{"compound": "glassy Ta₄₁Fe₃₉P₁₂Co₈", "method": "ML-r2SCAN meta-GGA", "remark": "a learned potential made the glass; the modulus is about 15% above a fully relaxed glass's", "Young's modulus of elasticity [GPa]": 162}
{"compound": "Mg₃₆Bi₁₂C₁₁ (magnesium bismuth carbide)", "space_group": "P4/mmm, #123", "method": "ML-r2SCAN meta-GGA", "formation energy from the elements [eV/atom]": -0.16}
{"compound": "Mo₆Na₂K₂As₃S₃", "space_group": "P-6m2, #187", "method": "ML-r²SCAN+rVV10", "formation energy from the elements [eV/atom]": -0.71}
{"compound": "Ca₃AlAs₃ (calcium aluminum arsenide)", "space_group": "Cmce, #64", "system": "C_As defect", "method": "ML-r²SCAN+rVV10 with HSE06 band edges", "remark": "further charges may be stable", "(0/+) defect level above the top of the valence band [eV]": 0.01}